Cu2MoS4 [P-42m], interstitial H by ML-r2SCAN+rVV10 with HSE06 band edges (remark: further charges may be stable) => transition level above valence band (+1/0) 0.95 eV
a-ZrO2/crystalline Hf3NbC4 interface, interfacial oxygen 7 nm⁻² by ML-r2SCAN (remark: a learned potential made the glass) => unrelaxed work of separation 3.28 J/m²
Na3MnFe4CoO10 [P21] by ML-r2SCAN+U => predicted band gap 1.29 eV
CdO(100)/Sb2S3(101) heterostructure, fit 2 by ML-r2SCAN+rVV10 with HSE06 band edges => valence offset (film less substrate) -0.42 eV
In0.3125Al0.3125Ga0.375As0.75Sb0.25/AlSb heterojunction, coherently strained to (001)-oriented In0.625Al0.375As by ML-HSE06 + SOC (remark: this method failed a lab check) => hole barrier from the first layer into the second -0.28 eV
amorphous lead bismuth magnesium oxide (Pb0.43Bi0.3Mg0.27O1.15) by ML-r2SCAN with HSE06's shift (remark: a learned potential made the glass; this method failed a lab check) => predicted Tauc gap 2.89 eV
RhPb2/β-Ga2O3(010) by ML-r2SCAN with HSE06 band edges (remark: this method failed a lab check) => electron barrier 0.91 eV
Ru [P63/mmc], single gallium impurity atom by ML-r2SCAN => heat of solution from its element -0.06 eV
UV2Al20 [Fd-3m], neutral Al vacancy, Al-rich by ML-r2SCAN => formation energy 0.76 eV
NiBi2/ZnS(001) by ML-r2SCAN => interface energy 0.63 J/m²
Ni3Fe2TeO9 [P3c1] by ML-r2SCAN+U => hole mass 5.5 m_e
GeMo [Fd-3m], (Ge_Mo + Mo_Ge) defect complex, charge: 0 by ML-r2SCAN => energy to exchange two nearby atoms 2.61 eV